# Machine-learning estimates for materials that may not exist (not first-principles results)

Calculations on ZrGa2CaO6 (R3) with ML-r2SCAN yield a high-frequency relative permittivity of 4.09.
Calculations on InNaCaTe3 (P2_1/m) with ML-r2SCAN+rVV10 yield a hole effective mass m_p* of 0.80 m_e.
With ML-r2SCAN+rVV10, we obtain for I-42d AgGaTe2(101) on I4/mmm Th2N2Te(101) (remark: this method failed a lab check) an ideal work of separation of 0.69 J m⁻².
Calculations on Sc4Cu3Ni3Ge3H4 (P2) with ML-HSE06 yield a predicted energy band gap of 0.00 eV.
With ML-r2SCAN+rVV10, we obtain for amorphous Ti53B47 oxide (remark: a learned potential made the glass) a formation energy per atom of -2.93 eV/atom.
Calculations on PbHfO3/SrHf0.75Sn0.25O3 (substrate: PbZr0.25Ti0.75O3(001)) with an ML model of a dielectric-dependent hybrid + SOC (remark: this method failed a lab check) yield a band offset CBM(SrHf0.75Sn0.25O3) − CBM(PbHfO3) of 2.11 eV.
Calculations on a-Fe63B30Si7 with ML-r2SCAN (remark: a learned potential made the glass) yield a density ρ of 6.87 g/cm³.
Calculations on Ti3Sb on Cd2SeTe(001) with ML-r2SCAN yield an interfacial energy γ of -0.11 J m⁻².
With ML-r2SCAN, we obtain for a-Co58B29La13 (remark: a learned potential made the glass) a density ρ of 7.43 g/cm³.
With ML-r2SCAN+rVV10, we obtain for BaLaAuO3 (Cmcm) a conduction-band effective mass of 0.93 m_e.
Calculations on C5H12ClGaO (P2_1/c) with ML-r2SCAN+rVV10 yield a conduction-band effective mass of 1.11 m_e.
With ML-r2SCAN+rVV10 with HSE06 band edges, we obtain for a germanium-for-selenium substitution in barium triselenide (BaSe3) (P-42_1m) (remark: further charges may be stable) a (0/1+) defect level above the top of the valence band of 0.48 eV.